Estimated by a model fitted to DFT

formula	functional	remark	W_sep [J m⁻²]
LaZn5(10-10)/Y4C5(010)	ML-estimated r2SCAN+rVV10	-	2.24
Fe(110)/Ba2BiSbO6(0001)	ML-estimated r2SCAN+rVV10	this method failed a lab check: work of separation	0.61
NiAl(110)/ScSe(100)	ML-estimated r2SCAN+rVV10	-	1.52
InAs(100)/InP(110)	ML-estimated r2SCAN+rVV10	-	1.39
hexagonal CdS(10-10)/K2PdCl4(100)	ML-estimated r2SCAN+rVV10	-	0.23
ZrPtGe(001)/CuAu(110)	ML-estimated r2SCAN+rVV10	-	3.18
Ni3Sn4(001)/Ti3InN(100)	ML-estimated r2SCAN+rVV10	-	3.19
V3B4(001)/IrGe(001)	ML-estimated r2SCAN+rVV10	-	4.3
TmMg(100)/K2SO4(001)	ML-estimated r2SCAN+rVV10	this method failed a lab check: work of separation	0.5
P6422 TaSi2(0001) on Fm-3m HoAs(100)	ML-estimated r2SCAN+rVV10	-	1.95
P4/nmm ZrSiS(001) on Pca21 HfO2(110)	ML-estimated r2SCAN+rVV10	this method failed a lab check: work of separation	0.61
Pnma PtGe(101) on Cmcm ZrSi2(021)	ML-estimated r2SCAN+rVV10	-	2.68